Estimates, from a fitted model

# ML-estimated thermal conductivity [W/mK]
Zr0.55Ti0.45CoSb: 12
Lu4OsBr2O4: 2.2
Y3Ag3Sb4: 1.5
Tm(InSe2)3: 0.72
Ho3Al5O12 (space group Ia-3d): 9
LiAuSe2O8 (space group P21/c): 2.5
NaPrTi2O6: 2.0
Ga0.9Cu0.1: 47
HHgI: 0.78
K3Pr3Ag3AsS10: 0.66
Zr0.94Mo0.06O2: 5.5
Nd2Fe9NiP30: 6.7
Na3VCl6: 1.2
HfSbIr: 7.5
KCa12Ru3BrO21: 2.5
Lu0.9Cr0.1N: 4.4
K6CuBi2 (space group P-62m): 0.9
Ba5Fe4Si3Se15: 1.0
SrZn2Bi2: 1.9
Ce3TaSi2O11: 2.2
CoHfIn: 6.1
Yb2HgSe4: 1.1
iodine trifluoride (IF3): 1.1
Zn0.87Mg0.13Se: 4.7